{"formula": "ThAu₂", "sg": "Fd3̄m", "xc": "ML-r²SCAN, from the Fermi surface", "mean plasma frequency [eV]": 4.10}